Estimated by a model fitted to DFT

[ML-predicted HSE06] bixbyite indium oxide [Ia-3], defect pair of vanadium in an interstitial position and copper incorporated on the indium sublattice (remark: shallow levels aren't counted): transition level above valence band (+2/+1) = 0.63 eV
[ML-HSE06] monoclinic zirconia [P2_1/c], potassium–carbon defect pair (K_i–C_O) (remark: shallow levels aren't counted): transition level above valence band (+5/+4) = 2.67 eV
[surrogate HSE06] HZO [Pc], tungsten–rhenium defect pair (W_Hf–Re_Zr), an ordered alloy (remark: shallow levels aren't counted): transition level above valence band (-4/-5) = 5.25 eV
[estimated HSE06] alpha-quartz silica, oxygen–nitrogen defect pair (O_i–N_O) (remark: shallow levels aren't counted): transition level above valence band (+2/+1) = 0.43 eV
[ML-HSE06] α-quartz germanium dioxide, chromium–vacancy defect pair (Cr_i–V_Ge) (remark: shallow levels aren't counted): transition level above valence band (-2/-3) = 5.46 eV
[ML-predicted HSE06] α-Al2O3 [R-3c], As on Al's site next to interstitial Cu (remark: shallow levels aren't counted): transition level above valence band (-2/-3) = 7.55 eV
[surrogate HSE06] cuprite cuprous oxide, iodine–chlorine defect pair (I_O–Cl_O) (remark: shallow levels aren't counted): transition level above valence band (0/-2) = 1.72 eV
[ML-predicted HSE06] cubic scandium oxide, potassium–nitrogen defect pair (K_i–N_O) (remark: shallow levels aren't counted): transition level above valence band (+3/+2) = 1.55 eV
[estimated HSE06] hafnium silicate [I4_1/amd], indium–aluminum defect pair (In_Hf–Al_Si) (remark: shallow levels aren't counted): transition level above valence band (+1/0) = 0.15 eV
[estimated HSE06] monoclinic hafnium oxide, carbon–tellurium defect pair (C_i–Te_O) (remark: shallow levels aren't counted): transition level above valence band (+6/+4) = 1.05 eV
[estimated HSE06] beta-silicon nitride, scandium–bromine defect pair (Sc_Si–Br_N) (remark: shallow levels aren't counted): transition level above valence band (-1/-3) = 5.68 eV
[estimated HSE06] 4H-silicon carbide [P6_3mc], niobium–gallium defect pair (Nb_Si–Ga_Si) (remark: shallow levels aren't counted): transition level above valence band (-1/-2) = 3.1 eV
[ML-predicted HSE06] sinoite (disilicon dinitride oxide), beryllium–boron defect pair (Be_Si–B_Si) (remark: shallow levels aren't counted): transition level above valence band (0/-1) = 1.2 eV
[ML-predicted HSE06] diamond cubic silicon, lithium–sulfur defect pair (Li_i–S_Si) (remark: shallow levels aren't counted): transition level above valence band (+1/0) = 1.05 eV
[ML-HSE06] MgO [Fm-3m], Sb on Mg's site next to interstitial H (remark: shallow levels aren't counted): transition level above valence band (+4/+2) = 2.28 eV
[surrogate HSE06] 2H-molybdenum disulfide, hafnium–bromine defect pair (Hf_Mo–Br_S) (remark: shallow levels aren't counted): transition level above valence band (0/-1) = 0.18 eV
[ML-HSE06] C [Fd-3m], S on C's site next to Sr on C's site (remark: shallow levels aren't counted): transition level above valence band (+1/0) = 1.72 eV
[surrogate HSE06] rhombohedral lanthanum aluminate, iodine–germanium defect pair (I_O–Ge_La) (remark: shallow levels aren't counted): transition level above valence band (+4/+2) = 0.53 eV
[ML-HSE06] germanium-I, copper–phosphorus defect pair (Cu_i–P_Ge) (remark: shallow levels aren't counted): transition level above valence band (+2/0) = 0.53 eV
[estimated HSE06] wurtzite aluminum nitride [P6_3mc], sodium–sulfur defect pair (Na_i–S_N) (remark: shallow levels aren't counted): transition level above valence band (+1/0) = 4.81 eV
[surrogate HSE06] wurtzite gallium nitride [P6_3mc], calcium–carbon defect pair (Ca_Ga–C_N) (remark: shallow levels aren't counted): transition level above valence band (0/-1) = 0.84 eV
[ML-estimated HSE06] α-tin monoxide [P4/nmm], defect pair of vanadium in an interstitial position and hydrogen in an interstitial position (remark: shallow levels aren't counted): transition level above valence band (+4/+2) = 0.14 eV
[ML-HSE06] zinc blende gallium arsenide, vacancy–antimony defect pair (V_Ga–Sb_Ga) (remark: shallow levels aren't counted): transition level above valence band (+1/0) = 0.03 eV
[ML-predicted HSE06] hexagonal lanthanum oxide [P-3m1], vacancy–magnesium defect pair (V_La–Mg_La) (remark: shallow levels aren't counted): transition level above valence band (-1/-2) = 1.21 eV